{"compound": "Cs2NpO5", "space_group": "P4/mmm", "method": "ML-r2SCAN shifted to the HSE06 gap + spin-orbit coupling", "direct absorption edge (α = 1 μm⁻¹) [eV]": 2.47}